Machine-learning estimates, not calculations

- V8N(110) [P42/mnm]/Li3TaO4(001) [C2/c] stack: ML-estimated r²SCAN+rVV10 (remark: this method failed a lab check: work of separation) separation work 2.57 J/m2
- V(100) [Im-3m]/YB12(110) [Fm-3m] stack: ML-estimated r²SCAN+rVV10 separation work 6.19 J/m2
- Ag(111) on FeSi-structured CoSi(001): ML-estimated r²SCAN+rVV10 (remark: this method has passed no lab check, and failed one on pairs that react) ideal work of separation (W_sep) 2.2 J/m2
- Fm-3m Ir2P(100) on Fm-3m TiN(100): ML-estimated r²SCAN+rVV10 separation work 3.26 J/m2
- P4/mmm CoPt(001) on P4/nmm LaCuOS(101): ML-estimated r²SCAN+rVV10 (remark: this method failed a lab check: work of separation) separation work 2.27 J/m2
- Imma Zn2SnO4(001) [spinel (100)] on P63mc GaN(11-20): ML-estimated r²SCAN+rVV10 separation work 1.51 J/m2
- P3121 IrGe4(10-10) on Im-3m W(100): ML-estimated r²SCAN+rVV10 separation work 4.05 J/m2
- Sr3SnO(100) [Pm-3m]/InF3(10-14) [R-3c] stack: ML-estimated r²SCAN+rVV10 (remark: this method failed a lab check: work of separation) separation work 3.01 J/m2
- HoRh(110) [Pm-3m]/AlGaAs2(112) [P-4m2] [zincblende (110)] stack: ML-estimated r²SCAN+rVV10 (remark: this method failed a lab check: work of separation) separation work 2.11 J/m2
- Na(100) [Im-3m]/LuMg(100) [Pm-3m] stack: ML-estimated r²SCAN+rVV10 separation work 0.91 J/m2
- Ni3P(110) [I-4]/TiRe(110) [Pm-3m] stack: ML-estimated r²SCAN+rVV10 separation work 4.32 J/m2
- Y4C5(100) [Pbam]/Bi2Se3(0001) [R-3m] stack: ML-estimated r²SCAN+rVV10 (remark: this method failed a lab check: work of separation) separation work 1.18 J/m2
- InP(111)B [F-43m]/CaIn2P2(0001) [P63/mmc] stack: ML-estimated r²SCAN+rVV10 separation work 1.89 J/m2
- TiSb2(101) [I4/mcm]/Cu2CdSnS4(001) [I-42m] stack: ML-estimated r²SCAN+rVV10 (remark: this method failed a lab check: work of separation) separation work 0.85 J/m2
- IrSi(010) [Pnma]/SrSb2O6(11-20) [P-31m] stack: ML-estimated r²SCAN+rVV10 (remark: this method failed a lab check: work of separation) separation work 2.49 J/m2
- YPt3(100) [Pm-3m]/Ni(111) [Fm-3m] stack: ML-estimated r²SCAN+rVV10 separation work 3.97 J/m2